Approximate values from a learned model for known or invented materials (not calculations)

Crystal & Method & Remark & Young's modulus (Y) [GPa] \\
\hline
a-Ti$_{0.45}$Sr$_{0.28}$Hf$_{0.14}$Zr$_{0.13}$O$_{1.72}$ & ML-r2SCAN+rVV10 & a learned potential made the glass & 97 \\
amorphous Fe60P21Nb19 & ML-DFT (r2SCAN) & a learned potential made the glass; the modulus is about 15% above a fully relaxed glass's & 152 \\
a-In$_{0.95}$P$_{0.05}$O$_{1.55}$ & ML-r2SCAN+rVV10 & a learned potential made the glass & 104 \\
W$_{0.68}$Co$_{0.19}$Ta$_{0.13}$ metallic glass & ML-DFT (r2SCAN) & a learned potential made the glass; the modulus is about 15% above a fully relaxed glass's & 205 \\
Co$_{0.71}$C$_{0.29}$ metallic glass (1.864 g/cc) & ML-r2SCAN+rVV10 & a learned potential made the glass & 163 \\
a-La$_{0.74}$Al$_{0.14}$Hf$_{0.12}$O$_{1.56}$ & ML-r2SCAN+rVV10 & a learned potential made the glass & 88 \\
amorphous Sb13Ge5Te65S17 & ML-r2SCAN+rVV10 & a learned potential made the glass & 19.7 \\
a-Si$_{0.46}$Zr$_{0.3}$Ti$_{0.19}$Hf$_{0.05}$O$_2$ & ML-r2SCAN+rVV10 & a learned potential made the glass & 88 \\
a-Te$_{0.56}$Pb$_{0.26}$Al$_{0.18}$O$_{1.65}$ & ML-r2SCAN+rVV10 & a learned potential made the glass & 39.3 \\
Co$_{0.82}$Hf$_{0.11}$Zr$_{0.07}$ metallic glass & ML-DFT (r2SCAN) & a learned potential made the glass; the modulus is about 15% above a fully relaxed glass's & 144 \\
a-Ti$_{0.49}$Nb$_{0.47}$Ta$_{0.04}$O$_{2.25}$ & ML-r2SCAN+rVV10 & a learned potential made the glass & 92 \\
a-B$_{0.61}$Ba$_{0.21}$Ge$_{0.18}$O$_{1.49}$ & ML-r2SCAN+rVV10 & a learned potential made the glass & 42.6 \\
a-Hf$_{0.82}$Ti$_{0.1}$Zr$_{0.08}$O$_x$ & ML-r2SCAN+rVV10 & a learned potential made the glass & 148 \\
amorphous Si58Ti17Ba15Fe10 oxide & ML-r2SCAN+rVV10 & a learned potential made the glass & 62 \\
amorphous Al83Sc9Zr8 oxide & ML-r2SCAN+rVV10 & a learned potential made the glass & 154 \\
amorphous Te55Fe45 oxide & ML-r2SCAN+rVV10 & a learned potential made the glass & 54 \\
amorphous Ni45Si37Ti18 oxide & ML-r2SCAN+rVV10 & a learned potential made the glass & 85 \\
Co$_{0.34}$Ni$_{0.32}$Fe$_{0.19}$B$_{0.15}$ metallic glass & ML-DFT (r2SCAN) & a learned potential made the glass; the modulus is about 15% above a fully relaxed glass's & 150 \\
amorphous germanium-hydrogen (63 at.% Ge and 37 at.% H, 2.115 g/cc) & ML-r2SCAN+rVV10 & a learned potential made the glass & 77 \\
a-Si$_{0.8}$Pb$_{0.11}$Hf$_{0.09}$O$_{1.89}$ & ML-r2SCAN+rVV10 & a learned potential made the glass & 60 \\
a-Al$_{0.82}$Hf$_{0.12}$Bi$_{0.06}$O$_{1.56}$ & ML-r2SCAN+rVV10 & a learned potential made the glass & 151 \\
a-S$_{0.56}$Si$_{0.38}$Ga$_{0.06}$ & ML-r2SCAN+rVV10 & a learned potential made the glass & 24.5 \\
amorphous silicon-boron-nitrogen-hydrogen (31 at.% Si, 8 at.% B, 43 at.% N and 18 at.% H, 2.541 g/cc) & ML-r2SCAN+rVV10 & a learned potential made the glass & 176 \\
amorphous W32Zn6Se62 & ML-r2SCAN+rVV10 & a learned potential made the glass & 45.6 \\